A fitted model's guesses for known or invented materials (not first-principles results):

Hf2Ti2Ga3W2C3 in C2/c was studied in ML-r2SCAN meta-GGA, where its plasma energy equals 2.9 eV.
Within ML-r2SCAN meta-GGA, the La-Ag-Ga-Al compound LaAgGa₂Al₄ in I4/mmm is found to have a plasma energy of 4.0 eV.
Within ML-r2SCAN meta-GGA, the Zn-Co-Ni-Bi compound Zn₂Co₆Ni₄Bi₃ in P4/mmm is found to have a plasma energy of 3.8 eV.
Within ML-r2SCAN meta-GGA, Ca3Pt4Zn4 in Immm is found to have a plasma energy of 4.1 eV.